Machine-learning estimates, not calculations

formula & system & method & result \\
\hline
α-Ge & complex of a Lu atom occupying a Ge site and a H_i interstitial & surrogate HSE06 & neutral binding energy 1.59 eV \\
rhombohedral LaAlO3 & F_O-Ti_La pair & ML-estimated HSE06 & neutral binding energy 1.17 eV \\
silicon & Mn interstitial next to the O_i defect & surrogate HSE06 & binding energy of the +2 complex 0.62 eV \\
zircon-type HfSiO4 & Ni on Hf's site next to Sb on Si's site & ML-estimated HSE06 & energy lowering upon pairing, Ni_Hf(-1) + Sb_Si(+1) → Ni_Hf–Sb_Si(0) 0.81 eV \\